ML-r2SCAN and r2SCAN+rVV10 gives Ba2TeCl2 (P2_12_12_1, orthorhombic) a static permittivity of 10.
ML-DFT-r2SCAN gives the (1 0 0) face of RbBr (rubidium bromide) (Fm-3m, cubic) an ionization energy of 6.2 eV.
ML-DFT-r2SCAN gives a neutral O monovacancy (V_O) in Si5O4N4 (Pca2_1, orthorhombic) (in the oxygen-rich limit) a defect formation energy of 5.7 eV.
ML-DFT-HSE06 gives Tl5TeI7Br2 (Pbca, orthorhombic) an estimated band gap of 2.1 eV.
ML-DFT-r2SCAN predicts that the Be3Bi–a-HfO2 interface (remark: a learned potential made the glass; this method failed a lab check) has an effective work function of 3.5 eV.
ML-r2SCAN+rVV10 with HSE06 band edges gives Fm-3m CsF(110) on P21/c Pb2O3(100) a valence offset (film less substrate) of -2.0 eV.
ML-r2SCAN+rVV10 with HSE06 band edges predicts that the Ti(0001)/Hf-terminated orthorhombic perovskite-structured SrHfO3(101) interface has an electron barrier of 1.5 eV.
ML-DFT-r2SCAN gives the crystalline Ta3V–a-HfO2 interface, interfacial oxygen 7 nm⁻² (remark: a learned potential made the glass) a unrelaxed work of separation of 2.7 J/m².
ML-DFT-r2SCAN predicts that the (1 0 0) face of Fe2Zn (I4/mmm, tetragonal) has a work function of 4.0 eV.
ML-r2SCANh gives CdAuO2 (P-1) a static permittivity of 11.
ML-r2SCAN+rVV10 predicts that the (0 0 1) face of LiHgSbS3 (C2/c, monoclinic) has a surface energy of 0.3 J/m2.
ML-r2SCAN+rVV10 with HSE06 band edges gives the tetragonal BaTiO3(110)/LaYO3(001) heterojunction, fit 2 a valence offset (film less substrate) of -0.3 eV.